## MnSb on amorphous ZrO2
ML-r2SCAN meta-GGA results
remark: a learned potential made the glass
unrelaxed work of separation: 0.33 J/m^2

## As$_{0.48}$Te$_{0.44}$S$_{0.08}$ glass
ML-HSE06 hybrid DFT results
remark: a learned potential made the glass
predicted band gap E$_{g}$ excluding band-tail states: 1.45 eV

## P63mc CdSe(0001)A on Ibam Ba2ZnAs2(010)
ML-r²SCAN+rVV10 with HSE06 band edges results
barrier height for holes going from the film to the substrate: -1.09 eV

## Mg$_{4}$NbRh$_{5}$ (space group P4/mmm, #123)
ML-r2SCAN meta-GGA results
predicted electronic band gap: 0.00 eV